Estimates, from a fitted model

# ML-estimated T_m [K]
intermetallic NaZn2, 699
holmium lead oxide Ho2Pb2O7 [Fd-3m, no. 227], 1854
SeO (selenium monoxide), 496
Cs3TbI6 [Fm-3m], 1005
intermetallic LaAl3Fe6W3, 1711
lithium zinc germanide LiZn2Ge [P63/mmc, no. 194], 826
BeRh, 2192
intermetallic Nb3Gd [Pm-3n, no. 223], 1780
intermetallic Rb2Sc, 552
Ag6Ta6I3N19, 1204
thallium tin chloride TlSn2Cl5, 537
magnesium tin oxide MgSn2O5, 2052
barium cadmium fluoride BaCd3F8, 1277
InLa, 1456
Cu5Ge2Te7, 919
CeO (cerium monoxide), 2909
intermetallic Zr57Ru13, 1660
TlScPd2Br8, 698
strontium terbium copper selenide SrTbCuSe3, 1495
intermetallic CaSc, 1236
intermetallic Rb3Au20, 1170
Rb6TaTe2Br7, 839
Ca0.98Ba0.02Se, 2377
intermetallic Fe2Au, 1428
Ag12P4S13, 871
intermetallic EuNi2, 1372
niobium germanide NbGe3, 1514
SrBrI, 944
WRu2Sr2Cl4O7, 1142
Cl0.1I0.9K, 926
As4Au12S13, 731
calcium strontium fluoride Ca0.15Sr0.85F2, 1560